Estimates, from a fitted model

For each compound: ML-estimated polycrystalline Young's modulus [GPa]; ML-estimated coefficient of linear thermal expansion [10⁻⁶/K]
indium titanium oxide In2Ti2O7: 232 9
cobalt dysprosium silicide Co12Dy2Si7: 248 10
Sc0.79Yb1.21Si2O7: 198 4.0
MnO2.16H0.064Li0.256: 128 11
yttrium sulfide Y5S7: 88 11
Y2Zr2O7 pyrochlore: 232 9
ZrPt2 intermetallic: 177 9
MnSn intermetallic: 107 19
Mn6Si7Ir16: 248 9
hafnium zirconium nitride Hf0.95Zr0.05N: 407 7.6
TaNbAs: 242 8
Eu4Ge6N6O9: 139 6.4
Ta0.54Fe0.24Ir0.06Al0.16: 252 8.0
NaMgAsSe4: 28.7 21
Cr0.9Fe0.1 intermetallic: 282 9
vanadium nickel carbide V2NiC: 268 9
Na4LaBe2IrF15: 52 19
Ti1.86Ni2Sn1.14: 176 12
hexagonal Hf0.099Ta0.231Fe0.22Al0.45 intermetallic (space group #194): 247 9
calcium manganese silicide CaMn6Si11: 238 12
TbTaVAl5TiNb: 191 10
hafnium niobium boride Hf0.9Nb0.1B2: 533 6.1
Zn3Sn6N10: 234 7.4
thulium zirconium rhodium carbide Tm3Zr2Rh9C11: 210 8.0
cobalt germanide Co4Ge3: 196 13
Sm0.3La0.7 intermetallic: 40.6 9
zinc palladium oxide Zn2PdO4: 145 9
samarium strontium gallium oxide Sm2SrGa2O7: 206 10
CoHfMnN5TaZr: 314 8
W0.73V0.27: 332 5.6
neodymium boride NdB2: 263 8
Ti0.28Ta0.69V0.03O0.75C0.25: 311 7.0